# Surrogate-model predictions for known or invented materials

Within ML-DFT (r2SCAN), K₂Pb(OH)₆ (R3̄, #148) is found to have an electron band mass of 0.6 m_0.

Within ML-r²SCAN+rVV10, a (011̄3) slab of NaY₃O₄F₂ (P3̄m1, #164) is found to have a surface formation energy of 0.9 J m⁻².

Within ML-hybrid DFT (HSE06), GdHg₈Zn₇PSe₈S₇ (R3m, #160) is found to have an estimated Eg of 0.9 eV.

Within ML-hybrid DFT (HSE06), LiTm₃Cr₅Te₁₁ (F4̄3m, #216) (remark: 4f levels left out) is found to have an estimated Eg of 0.0 eV.

Within ML-r²SCAN+rVV10, a (141̄) slab of C₁₁H₉BrCl₂O₂ (P1̄, #2) is found to have an ionisation energy of 5.8 eV.

Sn2TlWO6 (P21/c) was studied in ML-r²SCAN+U, where its mh* equals 1.7 m_0.

the ZrSiO₄(101)–CuPd(110) interface was studied in ML-r²SCAN+rVV10 with HSE06 band edges, where its n-type barrier height equals 3.4 eV.

Within ML-r²SCAN on a learned potential's paths, vacancy-mediated Sr self-diffusion in Cr₂Sr₃ (Cmcm, #63) (path: the easiest) is found to have a migration energy barrier of 0.4 eV.

A neutral O vacancy in HfZr2TiO (P4/mmm) (O-rich) was studied in ML-DFT (r2SCAN), where its defect formation enthalpy ΔHf equals 6.3 eV.

Within ML-r²SCAN+rVV10, Pnma GeS(001) on P21/m Pt6Si5(001) (remark: this method failed a lab check) is found to have a work of separation per unit area of 1.4 J m⁻².

Within ML-r²SCAN+U, CaVO₃ (P2₁/m, #11) is found to have an estimated Eg of 1.2 eV.

Within ML-DFT (r2SCAN), AlN(0001̄) covered by Cd is found to have an interfacial energy of 1.7 J m⁻².

Within ML-DFT (r2SCAN), non-crystalline Si-Ca-O-N (cation ratio Si:Ca = 94:6, N/(N+O) = 0.19) (remark: a learned potential made the glass) is found to have a static dielectric constant of 5.2.

Within ML-r²SCAN+rVV10, non-crystalline Te-O-N (N/(N+O) = 0.46) (remark: a learned potential made the glass) is found to have a formation energy of -0.6 eV per atom.

Within ML-r²SCAN on a learned potential's paths, diffusion of interstitial N in Zr₁₅In₁₀N₆O₄ (P3m1, #156) (path: the easiest) is found to have a migration energy barrier of 1.4 eV.

Within ML-DFT (r2SCAN), an amorphous SiO₂/HfO₂ gate stack with 3.6×10¹⁴ cations/cm² in its ScO_x dipole layer (remark: a learned potential made the glass; this method failed a lab check; the HfO2 is largely crystalline) is found to have a change in threshold voltage of -0.12 V.